At the ML-r²SCAN+rVV10 with HSE06 band edges level, the Sc(10-10)/PtSe2 monolayer junction (remark: this method failed a lab check) shows an electron barrier of 1.64 eV.
According to ML-r²SCAN+rVV10 with HSE06 band edges, the MoSi2(110)/SnS2 monolayer junction (remark: this method failed a lab check) has an electron barrier of 0.32 eV.
According to ML-r²SCAN+rVV10 with HSE06 band edges, the Sc(0001)/MoSi2N4 monolayer junction (remark: this method failed a lab check) has an electron barrier of -0.17 eV.
According to ML-r²SCAN+rVV10 with HSE06 band edges, the NbS2/TiS3 monolayer junction (remark: this method failed a lab check) has an electron barrier of 0.96 eV.